Estimates for ideal, clean interfaces

## cubic niobium carbide (100)/orthorhombic AuSn4(110)
surrogate r2SCAN+rVV10 results
W_sep: 1 J m⁻²